Predictions of a model fitted to DFT for real and hypothetical materials.

With ML-r²SCAN, we obtain for tetragonal Dy3AlO6 (P4/n, no. 85) a minimum lattice thermal conductivity of 1.20 W/(m K).

With ML-r²SCAN, we obtain for PtBi2S (R-3m) a reflectance (450 nm) of 66.4 %.

With ML-r²SCAN, we obtain for Ti2Nb5Zr4 (C2/m) a reflectance (550 nm) of 55.8 %.

Calculations on monoclinic SrAl4O7 (C2/c, no. 15) with ML-r²SCAN yield a distance to the next valence band of 0.356 eV.

Calculations on K3Rb12Co3Cu2O16 (P222) with ML-r²SCAN+U yield an elastic constant (C33) of 59 GPa.

Calculations on hexagonal InMo3O6 (P6322, no. 182) with ML-r²SCAN yield a magnetisation of 0.007 T.

With ML-r²SCAN, we obtain for TiNiP (P-62m) a lowest plasma frequency of 1.88 eV.

With ML-r²SCAN, we obtain for monoclinic CeMgTi3N6 (P21/m, no. 11) an estimated least direct gap of 0.58 eV.

With ML-r²SCAN+rVV10 with HSE06 band edges, we obtain for P21/c GeS2(001) on P63/mmc YSF(0001) a conduction offset (film less substrate) of -0.71 eV.

Calculations on the point defect Al_Ge in monoclinic Ag2CdGeTe2Se2 (C2, no. 5) with ML-r²SCAN+rVV10 with HSE06 band edges (remark: further charges may be stable) yield a transition level below conduction band (0/-1) of 0.75 eV.

Calculations on monoclinic Zn4BrN2Cl (P21, no. 4) with ML-r²SCAN yield a longitudinal sound speed of 4.53 km/s.

Calculations on hexagonal Ba2Mg6In3 (P-62m, no. 189) with ML-r²SCAN yield an elastic constant (C13) of 22 GPa.

Calculations on SrFe3CoZn (P6/mmm) with ML-r²SCAN yield a density of 6.43 g/cm³.

Calculations on tetragonal Ca4BiAsO (I4mm, no. 107) with ML-r²SCAN yield a largest longitudinal g of 61 mV m/N.

Calculations on spinel FeGa2O4 with ML-r²SCAN yield a largest atomic moment of 3.37 μB.

Calculations on tetragonal Ag2ZrCl6 (P42/mnm, no. 136) with ML-r²SCAN+rVV10 shifted to the HSE06 gap yield a refractive index at 589 nm (along c) of 2.04.

Calculations on orthorhombic CaZr3C2N4O5 (Imma, no. 74) with ML-r²SCAN yield a total infrared intensity of 21518 km/mol.

With ML-r²SCAN+SOC, we obtain for tetragonal MgCa4O5 (P4/nmm, no. 129) a valence spin splitting coefficient α of 0.0000 eV Å.

With ML-HSE06, we obtain for the point defect Li_Sr in trigonal CdSr2O3 (P-3m1, no. 164) (remark: further charges may be stable) a transition level below conduction band (+1/0) of 3.01 eV.

Calculations on La2Co (Pnma) with ML-r²SCAN yield a highest plasma frequency of 3.18 eV.

With ML-r²SCAN+rVV10, we obtain for In2TaCl8 (P-1) a universal anisotropy index of 2.9.

Calculations on the point defect Pr_La in monoclinic LaY3Se6 (P21/m, no. 11) (in the growth that favours it most) with ML-r²SCAN+rVV10 with HSE06 band edges (remark: further charges may be stable) yield a formation energy with Fermi level at valence band top (charge 0) of -0.03 eV.

With ML-r²SCAN+rVV10 shifted to the HSE06 gap, we obtain for orthorhombic K5Li2Tl3O5 (P2221, no. 17) a refractive index at 589 nm of 2.33.

With ML-r²SCAN+rVV10 shifted to the HSE06 gap, we obtain for V3MgNp2Se6 (C2/m) a refractive index at 589 nm of 3.37.

Calculations on tetragonal Ba2Zn3In4Sn (I4mm, no. 107) with ML-r²SCAN yield a wavelength (dip in reflectance) of 528 nm.

Calculations on RuRhGaSi (F-43m) with ML-r²SCAN yield a Poisson ratio of 0.345.

With ML-r²SCAN+rVV10, we obtain for monoclinic CuNiFeKrS4 (P21/c, no. 14) an interband ε2 (1.25 eV) of 12.3.

Calculations on orthorhombic BaRu2ZnSb4 (I212121, no. 24) with ML-HSE06 yield a magnetic moment of 0.000 μB/atom.

With ML-r²SCAN, we obtain for orthorhombic TiCuIr (Cmcm, no. 63) a transverse sound speed of 2.55 km/s.

Calculations on triclinic GaTi2AsO6 (P1, no. 1) with ML-r²SCAN+U yield a hydrostatic bulk modulus of 78 GPa.

Calculations on Mg2Fe6As3P3O26 (P-1) with ML-r²SCAN+U yield a distance to the next valence band of its spin of 0.092 eV.

With ML-r²SCAN, we obtain for the neutral point defect V_Te in triclinic MgCd2HgTe3S (P-1, no. 2) a change of the net moment by a vacancy of -0.001 μB.